These calculated values have been blurred a little, so none is exact.

We consider interfacial Bi occupying As or P lattice sites in the In$_{0.5}$Al$_{0.5}$As/InP(001) heterostructure (0.72 × 10¹⁴ atoms per square centimeter), for which the approximate r²SCAN shift of the band offsets (In0.5Al0.5As less InP) is 0.01 eV.
Q: What is the approximate r²SCAN shift of the band offsets (Ge less Si0.25Ge0.75) for Sn_Ge or Sn_Si at the Ge/Si$_{0.25}$Ge$_{0.75}$(001) heterointerface (1.59 × 10¹⁴ atoms per square centimeter) (remark: the alloy is an ordered stand-in)? A: about 0.0 eV.
Our approximate HSE estimate of the shift of the band offsets (Al0.25Ga0.75N less GaN) for Fe in place of Al or Ga at the interface of Al0.25Ga0.75N on GaN(0001) (2.85×10¹⁴ per cm²) is about 0.00 eV.
If you need the shift of the band offsets (AlN less GaN) for AlN on (0001) GaN with P substitution for N at the interface (0.71 × 10¹⁴ atoms per square centimeter), approximate r²SCAN gives about -0.06 eV.
In the case of C in place of Ge or Si at the interface of Si0.5Ge0.5 on Si(001) (0.84×10¹⁴ per cm²) (remark: the alloy is an ordered stand-in), the shift of the band offsets (Si0.5Ge0.5 less Si) from approximate r²SCAN is about 0.01 eV.
Method: approximate r²SCAN; property: shift of the band offsets (AlN less GaN); structure: AlN on (0001) GaN with As substitution for N at the interface (0.71 × 10¹⁴ atoms per square centimeter); value: -0.06 eV.
[approximate HSE] The shift of the band offsets (Ge less Si0.25Ge0.75) for O as an interstitial at the interface of Ge on Si0.25Ge0.75(001) (1.59×10¹⁴ per cm²) (remark: the alloy is an ordered stand-in) is -0.06 eV.
In this work, the shift of the band offsets (Al0.25Ga0.75As less GaAs) for Al$_{0.25}$Ga$_{0.75}$As on (001) GaAs with Bi substitution for As at the interface (0.78 × 10¹⁴ atoms per square centimeter) at the approximate r²SCAN level is 0.00 eV.
Density functional theory with approximate HSE puts the shift of the band offsets (GaP less Si) for GaP on Si(001) with C incorporated on Si sites at the interface (1.69 × 10¹⁴ atoms per square centimeter) at 0.03 eV.
For Pb replacing Ge or Si at the interface between Si$_{0.5}$Ge$_{0.5}$ and the Si(111) substrate (0.65 × 10¹⁴ atoms per square centimeter) (remark: the alloy is an ordered stand-in), we find the approximate r²SCAN shift of the band offsets (Si0.5Ge0.5 less Si) to be about -0.02 eV.
Entry for Pb replacing Ge or Si at the interface between Si$_{0.5}$Ge$_{0.5}$ and the Si(111) substrate (1.95 × 10¹⁴ atoms per square centimeter) (remark: the alloy is an ordered stand-in): approximate r²SCAN shift of the band offsets (Si0.5Ge0.5 less Si) = about 0.00 eV.
In this work, the shift of the band offsets (GaP less Si) for GaP on Si(001) with Ge incorporated on Si sites at the interface (0.84 × 10¹⁴ atoms per square centimeter) at the approximate r²SCAN level is about 0.00 eV.
